Estimated by a model fitted to DFT

Fm-3m VH2(111)/R-3c Ga2O3(01-12) | ML-r2SCAN+rVV10 (remark: this method failed a lab check: work of separation) | interfacial work of separation 1.65 J/m^2
P6/mmm YSi2(11-20)/I41/amd LuVO4(100) | ML-r2SCAN+rVV10 (remark: this method failed a lab check: work of separation) | interfacial work of separation 0.63 J/m^2
Fm-3m Pt(111)/F-43m AlP(111)A | ML-r2SCAN+rVV10 (remark: this method failed a lab check: work of separation) | interfacial work of separation 3.33 J/m^2
Pmmn RuB2(110)/Fm-3m Co2MnAl(100) | ML-r2SCAN+rVV10 | interfacial work of separation 4.2 J/m^2
Im-3m Li(110) on Pnma IrGe(011) | ML-r2SCAN+rVV10 | interfacial work of separation 2.58 J/m^2
Fm-3m Co(110)/Cmc21 Ge2ON2(010) | ML-r2SCAN+rVV10 (remark: this method failed a lab check: work of separation) | interfacial work of separation 2.5 J/m^2
P63/mmc PtSn(10-10)/P-3m1 CaCd2P2(10-11) | ML-r2SCAN+rVV10 (remark: this method failed a lab check: work of separation) | interfacial work of separation 1 J/m^2
C2/m CuAl(001)/I-42d MgSiAs2(100) | ML-r2SCAN+rVV10 (remark: this method failed a lab check: work of separation) | interfacial work of separation 1.58 J/m^2
Pnma PdSi(101)/P-3m1 PtSe2(0001) | ML-r2SCAN+rVV10 | interfacial work of separation 0.89 J/m^2
I4/mcm W5Si3(110)/F-43m InP(110) | ML-r2SCAN+rVV10 (remark: this method failed a lab check: work of separation) | interfacial work of separation 2.64 J/m^2
R3m CsGeI3(11-20)/C2/m Zn2V2O7(110) | ML-r2SCAN+rVV10 | interfacial work of separation 0.3 J/m^2
Fm-3m Al(100)/R-3m LaCuO2(01-12) | ML-r2SCAN+rVV10 (remark: this method failed a lab check: work of separation) | interfacial work of separation 1.2 J/m^2
Im-3m Ir3Ge7(100)/I-42d CuAlTe2(001) | ML-r2SCAN+rVV10 (remark: this method failed a lab check: work of separation) | interfacial work of separation 1.5 J/m^2
Im-3m Mo(100)/Fm-3m Cs2ZrCl6(100) | ML-r2SCAN+rVV10 (remark: this method failed a lab check: work of separation) | interfacial work of separation 0.38 J/m^2
Immm Nb3B4(001)/P4/mmm TiAlN2(001) [rock salt (100)] | ML-r2SCAN+rVV10 | interfacial work of separation 2.96 J/m^2
Pt(111)/polar orthorhombic hafnia-type HfO2(110) | ML-r2SCAN+rVV10 (remark: this method failed a lab check: a work of adhesion's change between two substrates) | interfacial work of separation 1.7 J/m^2
Pm-3m PrMg(110)/I4/mmm Gd2BiO2(101) | ML-r2SCAN+rVV10 | interfacial work of separation 1.71 J/m^2
Fm-3m ThN(111)/Cmcm TiSi2(010) | ML-r2SCAN+rVV10 | interfacial work of separation 3.35 J/m^2
P4/mmm NbIr(110) on I4/mmm TiGa3(101) | ML-r2SCAN+rVV10 | interfacial work of separation 3.91 J/m^2
Pmn21 WTe2(001)/C2/m ZnV2O6(001) | ML-r2SCAN+rVV10 (remark: this method failed a lab check: work of separation) | interfacial work of separation 0.21 J/m^2
P63/mmc Mo2GaC(0001)/Pnnm Zr2Se(010) | ML-r2SCAN+rVV10 | interfacial work of separation 3.68 J/m^2
Fm-3m ScSb(100)/R-3m PtTe(0001) | ML-r2SCAN+rVV10 | interfacial work of separation 0.53 J/m^2
Pm-3m TiRu(100)/I4/m Nb5Te4(100) | ML-r2SCAN+rVV10 | interfacial work of separation 2.16 J/m^2
Immm V3B4(110)/Fd-3m Ti2C(100) | ML-r2SCAN+rVV10 | interfacial work of separation 4.2 J/m^2